Approximate values: calculated results with some random noise added.

Result for Ti migration by the vacancy mechanism in Au (Fm-3m, fcc, on Au's site, paired with a vacancy of Au), approximate r2SCAN level, activation energy for diffusion: about 1.10 eV.
The minimum segregation energy for Pd in Au at 750 K, according to approximate r2SCAN, is about 0.1 eV.
At the approximate PBE0 level, the ε(+1/0) − E$_v$ for the lithium–boron complex (Li$_{Be}$–B$_{Be}$) in bromellite (beryllia) is about 0.11 eV.
What does approximate HSE06 give for the binding energy (isolated defects minus complex) for (In$_{Si}$-Pt$_{Si}$)$^{+1}$ from In$_{Si}^{0}$ + Pt$_{Si}^{+1}$ of the platinum–indium complex (Pt$_{Si}$–In$_{Si}$) in silicon? 1.70 eV.
Result for C on O's site next to Mg on Hf's site in monoclinic HfO2 (P21/c), approximate r2SCAN level, binding energy (isolated defects minus complex) for (C$_{O}$-Mg$_{Hf}$)$^{-2}$ from C$_{O}^{0}$ + Mg$_{Hf}^{-2}$: 0.21 eV.
The approximate r2SCAN data give the [0 0 1] migration barrier for gallium interstitial migration in rutile stannic oxide (q = +3) as 0.16 eV.
Question: For Ga for Si in plane 2 (site 4, with 2 Co and 3 Si as neighbours) at a contact of amorphous Co0.50Si0.50 on Si, sample 1, what is the Φ$_{Bn}$ shift in approximate r²SCAN (VASP, relaxed, k points: 4)? Answer: about 0.1 eV.
For the ΔE relative to the closest pair (lowest found, q = +3, d = 3.74 Å) for the germanium–fluorine complex (Ge$_{Ga}$–F$_{N}$) in gallium(III) nitride, the approximate r2SCAN value is about -0.60 eV.
In the case of the vacancy–niobium complex (V$_{W}$–Nb$_{W}$) in 2H-tungsten diselenide (P6$_3$/mmc, no. 194), the ε(0/-1) − E$_v$ from approximate r2SCAN is -0.31 eV.
This section concerns the boron–arsenic complex (B$_{C}$–As$_{Si}$) in 4H-silicon carbide (P6$_3$mc, no. 186), whose binding energy (isolated defects minus complex) for (As$_{Si}$-B$_{C}$)$^{+1}$ from As$_{Si}^{+1}$ + B$_{C}^{0}$ in approximate HSE06 is 0.6 eV.
